Task: estimate the ML-r²SCAN+U result for Rb₂Cr₂O(AsO₄)₂ [Pnma, No. 62].
Answer: effective hole mass 8.8 m₀

Q: What does ML-r²SCAN+rVV10 give for TlSrYCl6 [P-31c]?
A: The effective hole mass is 1.01 m₀.

Q: What does ML-r²SCAN+U+rVV10 give for LaC₂O₄·2H₂O [C2/c, No. 15]?
A: The effective hole mass is 7.7 m₀.

Q: What does ML-DFT (r2SCAN) give for Li₂AlF₅ [Cmcm, No. 63]?
A: The effective hole mass is 6.3 m₀.